Neural-network predictions for real and hypothetical materials:

Q: What does ML-r2SCAN+rVV10 with HSE06 band edges give for rhombohedral Ba3V2O8 (01-15) contacted by cubic NdSb (100) (remark: this method failed a lab check; 4f levels left out)?
A: The n-type Schottky barrier height is 0.87 eV.

Task: estimate the ML-r2SCAN+rVV10 with HSE06 band edges result for cubic CaO (100) contacted by cubic Co2FeAl (100) (remark: this method failed a lab check).
Answer: n-type Schottky barrier height 1.75 eV

Q: What does ML-r2SCAN+rVV10 with HSE06 band edges give for R-3m Bi3Se4(0001) on P63mc CdS(10-10) (remark: this method failed a lab check)?
A: The n-type Schottky barrier height is 0.71 eV.

Q: What does ML-r2SCAN+rVV10 with HSE06 band edges give for orthorhombic FeSe2 (101) contacted by tetragonal Pt2Si (100) (remark: this method failed a lab check)?
A: The n-type Schottky barrier height is 1.13 eV.

Q: What does ML-r2SCAN+rVV10 with HSE06 band edges give for tetragonal Ca4Bi2O (001) contacted by monoclinic Nb6C5 (11-1) (remark: this method failed a lab check)?
A: The n-type Schottky barrier height is 0.62 eV.

Task: estimate the ML-r2SCAN+rVV10 with HSE06 band edges result for monoclinic LiTa3O8 (110) contacted by rhombohedral PtCoO2 (0001) (remark: this method failed a lab check).
Answer: n-type Schottky barrier height 1.37 eV

Q: What does ML-r2SCAN+rVV10 with HSE06 band edges give for P4/mmm PdHg(101) on P4/nmm PbClF(001) (remark: this method failed a lab check)?
A: The n-type Schottky barrier height is 0.86 eV.

Q: What does ML-r2SCAN+rVV10 with HSE06 band edges give for Pm-3m FeCo(110) on R-3m Sr3V2O8(01-15) (remark: this method failed a lab check)?
A: The n-type Schottky barrier height is 0.96 eV.

Task: estimate the ML-r2SCAN+rVV10 with HSE06 band edges result for P6/mmm SrPd5(10-10) on P-3m1 Nd2O2S(0001) (remark: this method failed a lab check; 4f levels left out).
Answer: n-type Schottky barrier height 1.99 eV

Task: estimate the ML-r2SCAN+rVV10 with HSE06 band edges result for tetragonal TbVO4 (100) contacted by hexagonal Ti2AlN (0001) (remark: this method failed a lab check; 4f levels left out).
Answer: n-type Schottky barrier height 0.42 eV

Q: What does ML-r2SCAN+rVV10 with HSE06 band edges give for Cmcm CaAg(010) on R-3 La4Ti3O12(01-12) (remark: this method failed a lab check)?
A: The n-type Schottky barrier height is 0.51 eV.

Q: What does ML-r2SCAN+rVV10 with HSE06 band edges give for tetragonal Cu2CdSnS4 (001) contacted by cubic Pt (111) (remark: this method failed a lab check)?
A: The n-type Schottky barrier height is 0.29 eV.

Q: What does ML-r2SCAN+rVV10 with HSE06 band edges give for orthorhombic Ca2SnO4 (111) contacted by cubic Ag (100) (remark: this method failed a lab check)?
A: The n-type Schottky barrier height is 1.51 eV.

Task: estimate the ML-r2SCAN+rVV10 with HSE06 band edges result for cubic CaO (100) contacted by cubic Cu (111) (remark: this method failed a lab check).
Answer: n-type Schottky barrier height 2.62 eV

Task: estimate the ML-r2SCAN+rVV10 with HSE06 band edges result for orthorhombic InGaN2 (010) [wurtzite (10-10)] contacted by hexagonal La (0001) (remark: this method failed a lab check).
Answer: n-type Schottky barrier height -0.05 eV

Q: What does ML-r2SCAN+rVV10 with HSE06 band edges give for orthorhombic Ag3AsS4 (010) contacted by cubic Pt (100) (remark: this method failed a lab check)?
A: The n-type Schottky barrier height is 0.68 eV.

Task: estimate the ML-r2SCAN+rVV10 with HSE06 band edges result for cubic MgO (100) contacted by hexagonal NiAs (10-10), fit 2 (remark: this method failed a lab check).
Answer: n-type Schottky barrier height 4.83 eV

Q: What does ML-r2SCAN+rVV10 with HSE06 band edges give for tetragonal Ca4P2O (001) contacted by cubic Ca (111) (remark: this method failed a lab check)?
A: The n-type Schottky barrier height is 0.04 eV.

Task: estimate the ML-r2SCAN+rVV10 with HSE06 band edges result for rhombohedral CaGa2As2 (11-20) contacted by tetragonal NbPd3 (001) (remark: this method failed a lab check).
Answer: n-type Schottky barrier height 0.72 eV

Task: estimate the ML-r2SCAN+rVV10 with HSE06 band edges result for cubic Cs2GeF6 (111) contacted by cubic TiN (100) (remark: this method failed a lab check).
Answer: n-type Schottky barrier height 0.83 eV

Task: estimate the ML-r2SCAN+rVV10 with HSE06 band edges result for tetragonal InGaSb2 (100) [zincblende (110)] contacted by orthorhombic Ga (111) (remark: this method failed a lab check).
Answer: n-type Schottky barrier height 0.09 eV

Q: What does ML-r2SCAN+rVV10 with HSE06 band edges give for hexagonal MnTe (10-10) contacted by orthorhombic ZrGe (001) (remark: this method failed a lab check)?
A: The n-type Schottky barrier height is 0.64 eV.

Task: estimate the ML-r2SCAN+rVV10 with HSE06 band edges result for rhombohedral CsGeI3 (11-20) contacted by cubic Co2FeAl (110) (remark: this method failed a lab check).
Answer: n-type Schottky barrier height 0.91 eV

Q: What does ML-r2SCAN+rVV10 with HSE06 band edges give for cubic NaF (100) contacted by cubic NiSi2 (111) (remark: this method failed a lab check)?
A: The n-type Schottky barrier height is 2.53 eV.

Q: What does ML-r2SCAN+rVV10 with HSE06 band edges give for tetragonal ZnSb2O6 (101) contacted by orthorhombic TaB (010), fit 2 (remark: this method failed a lab check)?
A: The n-type Schottky barrier height is -0.47 eV.

Task: estimate the ML-r2SCAN+rVV10 with HSE06 band edges result for trigonal GeO2 (10-10) contacted by cubic CoSi (100) (remark: this method failed a lab check).
Answer: n-type Schottky barrier height 1.62 eV

Task: estimate the ML-r2SCAN+rVV10 with HSE06 band edges result for rhombohedral Ba3P2O8 (0001) contacted by cubic PtAl (100) (remark: this method failed a lab check).
Answer: n-type Schottky barrier height 3.30 eV

Q: What does ML-r2SCAN+rVV10 with HSE06 band edges give for rhombohedral LaAlO3 (0001) contacted by cubic Ac (110) (remark: this method failed a lab check)?
A: The n-type Schottky barrier height is 0.75 eV.

Task: estimate the ML-r2SCAN+rVV10 with HSE06 band edges result for I4/mmm Pt2Si(100) on P-3c1 Mg4Nb2O9(0001) (remark: this method failed a lab check).
Answer: n-type Schottky barrier height 3.09 eV

Task: estimate the ML-r2SCAN+rVV10 with HSE06 band edges result for trigonal BaSb2O6 (11-20) contacted by cubic Al (111) (remark: this method failed a lab check).
Answer: n-type Schottky barrier height 0.51 eV

Task: estimate the ML-r2SCAN+rVV10 with HSE06 band edges result for orthorhombic InBr (010) contacted by cubic Cs (100), fit 2 (remark: this method failed a lab check).
Answer: n-type Schottky barrier height -0.14 eV

Q: What does ML-r2SCAN+rVV10 with HSE06 band edges give for cubic ZnS (110) contacted by cubic Mo3Si (111) (remark: this method failed a lab check)?
A: The n-type Schottky barrier height is 1.33 eV.